Surrogate-model predictions

SiGe, interstitial Ni atoms, q = +2, ordered zinc-blende by surrogate r2SCAN => migration barrier 0.62 eV
rutile SnO2, substitutional F on the O site immediately neighbouring the Mg-on-Sn substitution by estimated HSE06 => binding energy (positive if they attract) (F_O(+1) + Mg_Sn(-1) → F_O–Mg_Sn(0)) 1.17 eV